Mg2CdTe3 in P42/mnm by ML-r²SCAN+rVV10 => formation energy -0.82 eV atom⁻¹